These notes report only estimates from a machine-learned model of what the named methods would give, not calculations or measurements. Some random noise has been added.

For reference, the ML-HSE06 total binding energy (energy released on assembling the neutral cluster from isolated neutral defects) for the TeS2V complex in α-germanium is 6.9 eV.
According to ML-HSE06, the interstitial-to-cluster binding energy for interstitial oxygen trapped by a monovacancy with two Zn substituted in its first shell in diamond-cubic Ge (remark: all defects neutral) equals about 2.28 eV.
For reference, the ML-HSE06 binding energy (positive if they attract) (between neutral defects) for zirconium in an interstitial position complexed with a hydrogen atom occupying a germanium lattice site in zinc-blende Si0.5Ge0.5 (alloy with ordered site occupancy) is 2.94 eV.
Entry for the Ni_Si-Cu_Si associate in zinc blende Si0.5Ge0.5 (ordered alloy phase): ML-HSE06 Eb (neutral pair from neutral constituents, positive = bound) = 0.39 eV.
With the ML-HSE06 functional, the binding energy Eb for neutral pair from neutral constituents (positive means attraction) for a complex of a vanadium dopant on a Ge site and an interstitial C atom in zincblende Si0.5Ge0.5 (modeled as an ordered alloy) works out to 3.1 eV.
This section concerns a vacant site bordered by two Se in substitutional positions in Ge with an extra molybdenum atom between lattice sites attached, whose interstitial detachment energy (cost of moving the added interstitial far from the cluster, all species neutral) in ML-HSE06 is 2.1 eV.
The binding energy (positive if they attract) (between neutral defects) that ML-HSE06 assigns to a complex of fluorine at an interstitial site and aluminum on a lattice site (F_i–Al_Ge) in Ge is 1.1 eV.
The binding energy (positive if they attract) (between neutral defects) that ML-HSE06 assigns to Zr on Ge's site next to interstitial Mn in diamond-cubic Ge (Fd-3m) is about 1.8 eV.
Q: What is the ML-HSE06 complex binding energy (energy cost of separating the pair) for neutral pair from neutral constituents for Br on Ge's site next to Ru on Ge's site in zinc-blende SiGe (F-43m, an ordered alloy)? A: 1.8 eV.
This section concerns the Na_i defect added to the vacancy-dopant cluster SnV in diamond-cubic Ge, whose attachment energy (one extra neutral interstitial joining a neutral cluster, positive if bound) in ML-HSE06 is 1.3 eV.
The ML-HSE06 number for the binding energy (positive if they attract) (between neutral defects) of the scandium–titanium complex (Sc_{i}–Ti_{Si}) in Si is about 1.2 eV.
In this work, the total binding energy (neutral cluster relative to all its separate neutral parts, positive if bound) for a single SiP3V defect in α-Ge at the ML-HSE06 level is 3.81 eV.
For the vacancy-dopant cluster SAlV in Si-I (remark: all defects neutral), we find the ML-HSE06 total cluster binding energy to be 4.3 eV.
